Estimates, from a fitted model

The standard ML-estimated thermal conductivity of BaCsF₃ is 2.2 W/m·K.
The standard ML-estimated band gap E_g of K2Ce2Sb2Se9 (C2/m) is 1.68 eV.
The standard ML-estimated average volume per atom of Ti4PO8 is 11.6 Å³.
The standard ML-estimated band gap E_g of Sr(OK)2 (Pnma) is 4.02 eV.
The standard ML-estimated linear thermal expansion coefficient of Mn₀.₀₅Cd₀.₉₅F₂ is 14.0 10⁻⁶/K.
The standard ML-estimated band gap E_g of Tl₆Cs₁₁Br₂₉ is 2.28 eV.
The standard ML-estimated band gap E_g of CuGa₀.₁₂In₀.₈₈Se₂ is 0.66 eV.
The standard ML-estimated highest zone-center phonon frequency of Ni₃Cs₂ is 426 wavenumbers.
The standard ML-estimated index of refraction of NdGa3Au4O12 is 2.32.
The standard ML-estimated ΔH_f of Ga₃Ce₂As₅ is -0.85 eV/atom.
The standard ML-estimated thermal conductivity of InFe₂Ho is 9 W/m·K.
The standard ML-estimated shear modulus μ of Zn0.74Fe0.18Mg0.08Al1.69Y0.3O4 is 114 GPa.